Estimates, from a fitted model

# ML-estimated total thermal conductivity [W/(cm K)]; ML-estimated formation enthalpy [eV per atom]; ML-estimated average atomic volume [Å³]
Ca4SrO5, 0.081 -3.2 14.50
CaSn2Pb2, 0.220 -0.37 28.4
GdAgTe2, 0.0088 -1.0 29.2
LaZn3Sb3, 0.0194 -0.49 26.0
CuC2I4, 0.0125 0.21 30.9
RbCuSCl2, 0.0064 -1.1 25.6
BeGeP2, 0.56 -0.36 17.40
Sc0.6Ga0.4SiTe3, 0.0098 -0.59 29.6
YbCu0.4Ni1.6, 0.215 -0.35 15.66
NaNd2SnO6, 0.0267 -2.9 13.58
Rb5SiP3, 0.0084 -0.56 32.6
Mg3GaAs3, 0.0219 -0.59 22.7
TbAs2Au, 0.145 -0.8 20.1
AgGa0.92In0.08S2, 0.0103 -0.63 21.6
CuCl0.95O0.05, 0.0065 -0.69 19.86
ScSbFe, 0.066 -0.64 18.79
Cu0.4Na1.6S5, 0.0122 -0.55 22.7
TeEu4, 0.0131 -0.9 40.2
Ca2Ge3CoO9, 0.0266 -2.3 12.56
MnSiO4, 0.085 -2.4 11.03
RbCr2S3, 0.0187 -1.1 21.5
Yb0.2Ho0.8C4NO9, 0.0297 -1.6 15.36
Hf0.7Zr0.3Se2, 0.0385 -1.5 24.9
AsNiSb, 0.316 -0.27 18.24